| formula | symmetry | method | direct optical absorption onset E_onset at 1 μm⁻¹ [eV] |
|---|---|---|---|
| Rb2ErF7 | C2/c | ML-r2SCAN+U shifted to the HSE06 gap | 3.8 |
| LiBe2BO4 | I-42m | ML-r2SCAN+U shifted to the HSE06 gap | 9.3 |